Estimated by a model fitted to DFT

compound	space group	case	theory	remark	result
alpha-SnO	P4/nmm	one Al atom in place of a host Sn atom and W substituting for Sn on neighbouring sites	ML-HSE06	-	neutral complex dissociation energy 0.66 eV
diamond (C)	-	complex of substitutional Cl on the C sublattice and Si substituting for C	ML-estimated HSE06	-	binding energy (positive if they attract) (Cl_C(-1) + Si_C(0) → Cl_C–Si_C(-1)) 0.76 eV
tetragonal GeO2	-	Fe_Ge-O_i complex	estimated HSE06	shallow levels aren't counted	+1/0 charge-state transition energy above the VBM 0.91 eV
YF3	Pnma	Zr_i, q = +2, orthorhombic	estimated HSE06	-	migration barrier 1.74 eV